Machine-learning estimates for real and hypothetical materials

Crystal  Space group  Case  Method  Remark  Result
film of P (010) [Cmce] on SnO2 (100) [P42/mnm]  -  -  ML-r2SCAN+rVV10 with HSE06 band edges  -  valence band offset ΔEv (positive if lower in SnO2) 3.47 eV
Al0.9375Ga0.0625As0.625Sb0.375/In0.625Al0.375P on In0.6875Al0.3125As(110)  -  -  ML-HSE06 + SOC  this method failed a lab check  valence band offset ΔEv (positive if lower in In0.625Al0.375P) 0.46 eV
film of LiI (111) [Fm-3m] on Y3TaO7 (100) [C2221]  -  -  ML-r2SCAN+rVV10 with HSE06 band edges  -  valence band offset ΔEv (positive if lower in Y3TaO7) 1.21 eV
ThHf2Fe9  R-3m  -  ML-DFT-r2SCAN  -  Drude plasma frequency 2.97 eV
amorphous Fe82B7Ti7Hf4  -  -  ML-DFT-r2SCAN  a learned potential made the glass  material density 7.78 g/cm3
CdGa4As4Se  R3m  H at an interstitial site (H_{i}), growth conditions giving the lowest defect formation energy  ML-r2SCAN with HSE06 band edges  further charges may be stable  ΔHf (EF = E_VBM + Eg/2) 1.73 eV
Pt (111) coating on LaAlO3 (10−14)  -  -  ML-r2SCAN+rVV10 with HSE06 band edges  -  electron injection barrier 2.38 eV
Ba2MoO5  C2/m  -  ML-DD-r2SCANH with spin-orbit coupling  -  estimated band gap 5.13 eV
TiSi (110) [Pnma] deposited on Bi2O2Te (103) [I4/mmm]  -  -  ML-r2SCAN+rVV10 with HSE06 band edges  this method failed a lab check  electron injection barrier -0.45 eV
Na4Rb6Mg2As4SeTe12  I-42m  (100) surface  ML-DFT-r2SCAN  -  ionization potential 4.58 eV
Zr2CrAg  P4mm  -  ML-DFT-r2SCAN  -  Drude plasma frequency 3.35 eV
film of MgSe (100) [Fm-3m] on LaAsTe (100) [Pnma], coincidence cell 2  -  -  ML-r2SCAN+rVV10 with HSE06 band edges  -  valence band offset ΔEv (positive if lower in LaAsTe) -1.97 eV
amorphous Se96Ga4  -  -  ML-DFT-r2SCAN  a learned potential made the glass  static dielectric constant 8.6
Ta host with Tc solute at T = 700 K  -  -  ML-DFT-r2SCAN  -  free energy of solute segregation to grain boundaries -0.18 eV
MgAl2S4  R-3m  substitutional Sn on the Mg site (SnMg), growth conditions giving the lowest defect formation energy  ML-r2SCAN+rVV10 with HSE06 band edges  further charges may be stable  ΔHf (EF = E_VBM + Eg/2) 0.56 eV
Hg0.6875Cd0.0625Mg0.25S0.875Se0.125/GaAs on GaAs(001)  -  -  ML-HSE06 + SOC  this method failed a lab check  valence band offset ΔEv (positive if lower in GaAs) -0.79 eV
fcc Sc  -  isolated Mn solute atom  ML-DFT-r2SCAN  -  solution energy referenced to the solute's elemental chemical potential 0.22 eV
AgPt3  P4/mmm  Ag and Pt on each other's sites, charge: 0  ML-DFT-r2SCAN  -  antisite pair formation energy (nearby sites) 0.06 eV
Ca2Au4In3Bi  P-4m2  -  ML-DFT-HSE06  -  estimated band gap 0.00 eV
amorphous HfO2-In2O3-SiO2 (molar ratio 44.8:21.2:33.9)  -  -  ML-r2SCAN+rVV10  a learned potential made the glass  energy of formation ΔEf -2.86 eV/atom
RbVO2(SO4)  P212121  -  ML-DFT-r2SCAN  -  effective mass of holes 16.5 m0
Y4SbWS2  P2/m  -  ML-DFT-r2SCAN  -  estimated band gap 0.00 eV
ZnScNb2N5  Pnma  vacant N site (VN)  ML-DFT-HSE06  further charges may be stable  ε(0/+1) − Ev 1.87 eV
Mn4BiSb3  I4/mmm  neutral vacant Bi site (VBi), Bi-rich limit  ML-r2SCAN+rVV10  -  energy of formation 1.26 eV